# Output of a DFT surrogate for possibly hypothetical materials

Q: What does ML-r2SCAN+rVV10 with HSE06 band edges give for Pm-3m LuMg(110) on Fd-3m C(110), fit 3 (remark: this method failed a lab check)?
A: The barrier height ΦBn is 4.36 eV.

Q: What does ML-GGA-PBEsol give for cubic HfV3C4 (Pm-3m)?
A: The resistivity ρ at 300 K is 50 μΩ-cm.